# Output of a DFT surrogate for real and hypothetical materials (not simulated directly)

monoclinic C₁₈H₁₄P₂O (C2/c) / ML-r2SCAN+rVV10 / hole effective mass m_p* 8.8 mₑ